# Properties predicted by machine learning for known or invented materials (not calculations)

hexagonal GaTe [P63/mmc], Ge incorporated on the Te sublattice by ML-r2SCAN+rVV10 with HSE06 band edges (remark: further charges may be stable) => (0/1−) charge transition level above the VBM 0.1 eV
tetragonal BeGeN2 [I-42d], Er incorporated on the Ge sublattice by ML-DFT-HSE06 (remark: further charges may be stable; 4f levels left out) => (0/1−) charge transition level above the VBM 0.8 eV
AlTaO4 [P-1], Ta vacancy by ML-r2SCAN with HSE06 band edges (remark: further charges may be stable) => (0/1−) charge transition level above the VBM 2.0 eV
orthorhombic BiOF [Pnma], O-on-F antisite by ML-r2SCAN+rVV10 with HSE06 band edges (remark: further charges may be stable) => (0/1−) charge transition level above the VBM 0.9 eV
rhombohedral BaMgCo2S4 [R-3c], Ba vacancy by ML-r2SCAN+rVV10 with HSE06 band edges (remark: further charges may be stable) => (0/1−) charge transition level above the VBM 0.4 eV
Be4CdTe3O2 [I-4m2], Be on Te's site by ML-DFT-HSE06 (remark: further charges may be stable) => (0/1−) charge transition level above the VBM 1.4 eV
orthorhombic Na2PtSe2 [Cmc21], N incorporated on the Se sublattice by ML-r2SCAN with HSE06 band edges (remark: further charges may be stable) => (0/1−) charge transition level above the VBM 1.6 eV
tetragonal AgCuZnSiS4 [I-4], Ag-on-Zn antisite by ML-r2SCAN with HSE06 band edges (remark: further charges may be stable) => (0/1−) charge transition level above the VBM 0.4 eV